Values estimated by a neural network for known or invented materials (not calculations)

P$\bar{3}$m1 Ba$_3$MgNb$_2$O$_9$ (01$\bar{1}$1) covered by Immm V$_3$B$_4$ (001) by ML-r²SCAN+rVV10 with HSE06 band edges (remark: this method failed a lab check) -> Schottky barrier to the conduction band 0.6 eV
amorphous Al84Si10Ni6 oxide by ML-r²SCAN+rVV10 (remark: a learned potential made the glass) -> ρ 3.2 g cm⁻³
ordered SrHf$_{0.5}$Zr$_{0.5}$P$_2$ (P2/m, No. 10), (210) surface by ML-RPBE -> RPBE-calculated carbon adsorption energy ΔE_C* 3.4 eV
RuAl(110) on WB(110) (α-MoB structure) by ML-r²SCAN+rVV10 (remark: this method failed a lab check) -> work of interfacial separation per unit area 4.2 J m⁻²
UCo (Cmcm) by ML-r²SCAN+rVV10 -> estimated electronic band gap 0.0 eV
AgY$_5$Se$_8$ (P2$_1$/m, No. 11) by ML-r²SCAN+rVV10 -> effective mass of a hole (m*$_h$) 0.9 m₀
TlTaS4 (P2/c) by ML-r²SCANh -> ε(0) 24
Zr$_{21}$Ti$_3$Cd$_{21}$In$_3$N$_8$ (R$\bar{3}$m, No. 166) by ML-r²SCAN -> formation enthalpy -0.8 eV atom⁻¹
zirconium diiodide (P2$_1$/m, No. 11), Se atom occupying an I lattice site by ML-r²SCAN+rVV10 with HSE06 band edges (remark: further charges may be stable) -> acceptor ionization energy (−/0) 0.5 eV
amorphous Nb54Zr46 oxide by ML-r²SCAN+rVV10 (remark: a learned potential made the glass) -> ΔE$_{form}$ -3.2 eV atom⁻¹
a-Al$_{0.6}$Ca$_{0.4}$O$_{1.3}$/4H-SiC heterojunction by ML-r²SCAN with hybrid band edges (remark: a learned potential made the glass; this method failed a lab check) -> electron injection barrier 0.7 eV
Al$_{0.4375}$Ga$_{0.5625}$As$_{0.75}$P$_{0.25}$/Ge grown on GaAs$_{0.625}$P$_{0.375}$(110) by ML-HSE06 with spin–orbit coupling (remark: this method failed a lab check) -> conduction band lineup (Ge measured from Al$_{0.4375}$Ga$_{0.5625}$As$_{0.75}$P$_{0.25}$) -0.2 eV
Ti$_3$SnO$_8$ (P1, No. 1) by ML-r²SCAN -> ε(0) 42
YSiBO$_5$ (P3$_1$, No. 144), one boron and one silicon atom with their lattice sites swapped, charge: 0 by ML-r²SCAN -> energy required to interchange two atoms on nearby lattice sites 1.3 eV
Ti$_2$CCl$_2$/ML MoSi$_2$N$_4$ junction by ML-r²SCAN+rVV10 -> rigid work of separation 0.3 J m⁻²
I4$_1$/amd TiO$_2$ (112)/P2$_1$/c Ca$_3$WO$_6$ (001) junction by ML-r²SCAN+rVV10 (remark: this method failed a lab check) -> interface separation energy 1.7 J m⁻²
tin (R$\bar{3}$m, No. 166), isolated Rh impurity by ML-r²SCAN+rVV10 -> heat of solution with respect to the pure elemental solute 0.3 eV
Ba$_5$Gd$_2$MgTi$_3$IrO$_{17}$ (R$\bar{3}$, No. 148) by ML-r²SCAN -> estimated electronic band gap 0.2 eV
amorphous SiO$_2$–HfO$_2$ dielectric stack incorporating a layer of Bi–Ca–O with cation fractions of 75% Bi and 25% Ca by ML-r²SCAN (remark: a learned potential made the glass; this method failed a lab check; the HfO2 is largely crystalline) -> change in threshold voltage -0.81 V
Mg2SnSiAs4 (I-4), Sb on Sn's site by ML-r²SCAN+rVV10 with HSE06 band edges (remark: further charges may be stable) -> acceptor ionization energy (−/0) 1.7 eV
MoPd$_{12}$Sn$_3$ (P4/mmm, No. 123), (111) surface by ML-r²SCAN -> E$_{surf}$ 1.6 J m⁻²
ScMnPTe (R3m, No. 160) by ML-r²SCAN -> formation enthalpy -1.0 eV atom⁻¹
Li$_3$GaSe$_3$ (P2$_1$/c, No. 14) by ML-r²SCAN+rVV10 -> effective mass of a hole (m*$_h$) 1.4 m₀
CaMgBe2Te4 (I-4) by ML-r²SCAN+rVV10 -> bulk elastic modulus 43 GPa
Ca$_3$RuCu$_2$ (P$\bar{1}$, No. 2) by ML-r²SCAN -> bulk elastic modulus 43 GPa
Ag2HgGeTe2S2 (Fmm2) by ML-r²SCAN+rVV10 -> bulk elastic modulus 50 GPa
Ta$_5$W$_4$Fe (R$\bar{3}$m, No. 166) by ML-r²SCAN -> intraband plasma frequency 4.8 eV
ScPdGa (Pnma) by ML-GGA-PBEsol -> bulk elastic modulus 119 GPa
Sb3Ru on amorphous Al2O3 by ML-r²SCAN (remark: a learned potential made the glass) -> unrelaxed work of adhesion 0.2 J m⁻²
Li$_6$NBr$_3$ (Ibca, No. 73), Br interstitial by ML-HSE (remark: further charges may be stable) -> acceptor ionization energy (−/0) 1.4 eV
BaGeSiS$_4$ (P2$_1$/m, No. 11), P atom occupying a S lattice site, in the growth environment that most promotes this defect by ML-r²SCAN+rVV10 with HSE06 band edges (remark: further charges may be stable) -> ΔH$_f$ (E$_F$ = E$_{VBM}$ + E$_g$/2) 1.2 eV
Li$_2$V$_4$Cd$_3$Sn$_3$Te$_{12}$ (P3m1, No. 156), temperature: 300 K by ML-r²SCAN+rVV10 -> k$_L$ (no isotope scattering) 1.6 W m-1 K-1